ML estimates for materials that may not exist:

[ML-r2SCAN on a learned potential's paths] monoclinic Cu12 Ge5 Pb1 S24 Zn6 (C2, no. 5), vacancy-mediated Cu self-diffusion, ion charge: 1, path: the easiest: migration barrier = 0.99 eV
[ML-r2SCAN on a learned potential's paths] hexagonal C2 Nb1 (P6/mmm, no. 191), vacancy-mediated C self-diffusion, path: the easiest: migration barrier = 1.42 eV